Estimated by a model fitted to DFT

## Fm-3m Ir(110) on P42/mnm FeF2(001)
ML-predicted r2SCAN+rVV10 results
remark: this method failed a lab check: work of separation
work of separation: 1.59 J/m²